crystal  theory  remark  band offset CBM(NaTa0.5Nb0.5O3) − CBM(La0.5Bi0.5Al0.25Sc0.75O3) [eV]
La0.5Bi0.5Al0.25Sc0.75O3/NaNb0.5Ta0.5O3 on a (001) SrTiO3 substrate  an ML model of a dielectric-dependent hybrid + spin-orbit coupling  this method failed a lab check  -0.7